These calculated values have been blurred a little, so none is exact

wurtzite AlN, Mg on the Al sublattice next to one Mg atom in place of a host Al atom by approximate HSE06 -> thermodynamic 0/-1 level above the valence band 0.28 eV